Properties predicted by machine learning for materials that may not exist (not first-principles results).

Crystal  Space group  Functional  Result
La3Re2O9  P-1  ML-r²SCAN  lattice contribution to the static dielectric constant 18.1
BaAu2GaAl  I-4m2  ML-r²SCAN  absorptive part of the interband relative permittivity at 5 eV 5.59